According to ML-r2SCAN meta-GGA, Ba₃Mg₇Ag₄ (C2/m) has an absorptive part ε2 of the interband dielectric function averaged from 800 to 2500 nm of 45.0. At the ML-r2SCAN meta-GGA level, Co₂VGe₆ (C222) shows an absorptive part ε2 of the interband dielectric function averaged from 800 to 2500 nm of 28.8. According to ML-r2SCAN meta-GGA, Pt₂AuGa₄ (Pnna) has an absorptive part ε2 of the interband dielectric function averaged from 800 to 2500 nm of 38.1. According to ML-r2SCAN meta-GGA, HfTaNb₂N₄ (Pmma) has an absorptive part ε2 of the interband dielectric function averaged from 800 to 2500 nm of 19.2. At the ML-r2SCAN meta-GGA level, Sr₂ZrCu₂ (Fdd2) shows an absorptive part ε2 of the interband dielectric function averaged from 800 to 2500 nm of 38.8. According to ML-r2SCAN+U, SrNb2BiO8 (C2/m) has an absorptive part ε2 of the interband dielectric function averaged from 800 to 2500 nm of 0.1. At the ML-r2SCAN meta-GGA level, MgRh₂Al₅ (Immm) shows an absorptive part ε2 of the interband dielectric function averaged from 800 to 2500 nm of 42.6. At the ML-r2SCAN+rVV10 level, SrTeBi (P6₃/mmc) shows an absorptive part ε2 of the interband dielectric function averaged from 800 to 2500 nm of 7.6. According to ML-r2SCAN meta-GGA, Pr₂SmZn₃In₆ (Pm) has an absorptive part ε2 of the interband dielectric function averaged from 800 to 2500 nm of 41.5. At the ML-r2SCAN meta-GGA level, AlCu₅Ga₇ (P6₃cm) shows an absorptive part ε2 of the interband dielectric function averaged from 800 to 2500 nm of 80.3. At the ML-r2SCAN+rVV10 level, GaMo₃N₅ (P2₁/m) shows an absorptive part ε2 of the interband dielectric function averaged from 800 to 2500 nm of 7.9. According to ML-r2SCAN meta-GGA, NiIr2Te5 (I4/mmm) has an absorptive part ε2 of the interband dielectric function averaged from 800 to 2500 nm of 32.2.